{"compound": "TaGe9", "space_group": "I-4", "system": "(112) surface", "method": "ML-DFT-r2SCAN", "electron work function [eV]": 4.60}
{"compound": "YZn(100)/gallium(II) sulfide (0001) interface", "method": "ML-r2SCAN+rVV10", "remark": "this method failed a lab check", "ideal work of separation [J m-2]": 2.23}
{"compound": "Ga2Pt4Ca", "space_group": "P42/mnm", "method": "ML-DFT-r2SCAN", "bulk modulus B [GPa]": 157}
{"compound": "ErTm2BC3", "space_group": "C2", "system": "(100) surface", "method": "ML-DFT-r2SCAN", "surface energy σ [J m-2]": 1.47}